At the ML-DFT (r2SCAN) level, Ba2Cu4AsSb3 (R-3m) shows an elastic constant (C11) of 96 GPa.
According to ML-DFT (r2SCAN), Mn4Zn (C2/m) (remark: probably metallic, and in good metals electrons carry most of the heat) has a minimum lattice thermal conductivity of 1.0 W/(m K).